Properties predicted by machine learning for known or invented materials (not calculations):

When a Zn-on-Ge antisite defect in ZnGeAs2 in I-42d is calculated with ML-r²SCAN with HSE06 band edges (remark: further charges may be stable), the (-/0) charge transition level above the VBM is 0.03 eV.

When V (110)/K2SnCl6 (111) is calculated with ML-r²SCAN+rVV10 with HSE06 band edges (remark: this method failed a lab check), the ΦBn is -0.18 eV.

We ran an ML model of a dielectric-dependent hybrid with spin–orbit coupling on the YInO3–PbHfO3 heterointerface on a (001) Sr0.5Pb0.5Zr0.75Ge0.25O3 substrate (remark: this method failed a lab check) and found that its conduction band offset of PbHfO3 with respect to YInO3 is -0.88 eV.

We ran ML-r²SCAN+rVV10 with HSE06 band edges on P6/mmm TaB2(10-11) on Pnma Zn2Si(001) (remark: this method failed a lab check) and found that its ΦBn is 0.61 eV.

We ran ML-DFT-r2SCAN on a neutral S-site vacancy in Cu2C3S3 in P-1 (S-rich growth conditions) and found that its energy of formation is 1.69 eV.

When LaMgGaTe4 in Ama2 is calculated with ML-DFT-r2SCAN, the r2SCAN high-frequency relative permittivity is 7.91.

When GaTeSe glass (atomic ratio Ga:Te:Se = 10:72:18) is calculated with ML-r²SCAN+rVV10 (remark: a learned potential made the glass), the density is 5.46 g/cm3.

We ran ML-HSE06 with spin–orbit coupling on the In0.1875Al0.375Ga0.4375As–In0.25Ga0.75As0.4375Sb0.5625 heterointerface on a (001) GaAs substrate (remark: this method failed a lab check) and found that its valence band offset of In0.1875Al0.375Ga0.4375As with respect to In0.25Ga0.75As0.4375Sb0.5625 is -0.96 eV.

We ran ML-r²SCAN+U+rVV10 on TiO(SO3) in Pnma and found that its predicted VBM–CBM gap is 2.28 eV.

When Mg2LaGaN in P4/mmm is calculated with ML-DFT-r2SCAN, the ħω_p is 3.75 eV.

We ran ML-r²SCAN, from the Fermi surface on ordered MoGa0.5Al2.5 in P4/mmm and found that its average plasma frequency ωp is 2.07 eV.

When Al substituting for Zn in ordered Mg0.25Cd0.25Zn0.5Se in I-42m is calculated with ML-DFT-HSE06 (remark: further charges may be stable), the (0/+) charge transition level above the VBM is 2.44 eV.

We ran an ML model of a dielectric-dependent hybrid with spin–orbit coupling on the β-In0.5Al0.5GaO3–β-Al0.5In0.25Ga1.25O3 heterointerface on a (001) β-In0.25Ga1.75O3 substrate (remark: this method failed a lab check) and found that its valence band offset of β-Al0.5In0.5GaO3 with respect to β-Al0.5In0.25Ga1.25O3 is 0.10 eV.

When ordered In1.25Al0.75C in P4/mbm is calculated with ML-DFT-r2SCAN, the rigidity modulus is 51 GPa.

When the AlGaN2 (10-10)/YIr2 interface is calculated with ML-DFT-r2SCAN, the interfacial energy γ is 1.27 J/m².

We ran ML-r²SCAN+rVV10 on bilayer FeBr2 (remark: this method failed a lab check) and found that its work of adhesion is 0.214 J/m².

We ran ML-DFT-r2SCAN on MgNi6Si6 in Fmmm and found that its room-temperature resistivity is 24.5 uOhm cm.

When the CaSe (100)/InP (110) interface, coincidence cell 2 is calculated with ML-r²SCAN+rVV10 with HSE06 band edges, the valence band offset of CaSe with respect to InP is -0.41 eV.

We ran ML-r²SCAN+rVV10 on Ta–Zr–O glass (20.4 at.% Ta, 9.6 at.% Zr and 70.1 at.% O) (remark: a learned potential made the glass) and found that its formation energy per atom is -3.21 eV atom⁻¹.

When TmTl (100)/Li3N (11-20) is calculated with ML-r²SCAN+rVV10 with HSE06 band edges (remark: this method failed a lab check; 4f levels left out), the ΦBn is 0.22 eV.

We ran ML-DFT-r2SCAN on a neutral N-site vacancy in Hf3TaN in Pm-3m (N-rich growth conditions) and found that its energy of formation is 4.20 eV.

When BaY4Si3O13 in P63 is calculated with ML-DFT-r2SCAN, the mh* is 6.0 m_e.

When amorphous Y56Hf44 oxynitride with 30% N is calculated with ML-r²SCAN with HSE06's shift (remark: a learned potential made the glass; this method failed a lab check), the predicted Tauc gap is 3.60 eV.

When CaCu3Ni4V16S48 in C2 is calculated with ML-DFT-HSE06, the predicted VBM–CBM gap is 0.42 eV.

When the InGaO3 (11-20)/Cu3VS4 (100) interface is calculated with ML-r²SCAN+rVV10 with HSE06 band edges, the valence band offset of InGaO3 with respect to Cu3VS4 is -1.25 eV.

When the InAs (001)/Pt7Cu interface is calculated with ML-DFT-r2SCAN, the interfacial energy γ is 0.11 J/m².

We ran ML-r²SCAN+rVV10 on TlFeTe2 in Fdd2 and found that its E_form is -0.17 eV atom⁻¹.

When Y4In2Rh2Au3 in R-3m is calculated with ML-DFT-r2SCAN, the ħω_p is 3.46 eV.

When Br on S's site in NaV5S8 in Cm is calculated with ML-r²SCAN+rVV10 with HSE06 band edges (remark: further charges may be stable), the (0/+) charge transition level above the VBM is 1.01 eV.

We ran ML-r²SCAN+rVV10 on Zr–Hf–Ti–Ba–O glass (12.4 at.% Zr, 10.3 at.% Hf, 6.4 at.% Ti, 6.4 at.% Ba and 64.5 at.% O) (remark: a learned potential made the glass) and found that its formation energy per atom is -3.59 eV atom⁻¹.

When the (10-11) facet of Sc2YNi3 in P63/mmc is calculated with ML-DFT-r2SCAN, the surface energy σ is 1.51 J/m².

When Y2MoN4 in Pnma is calculated with ML-r²SCAN, quasi-harmonic to first order, the αV/3 at room temperature (r2SCAN) is 6.0 ppm/°C.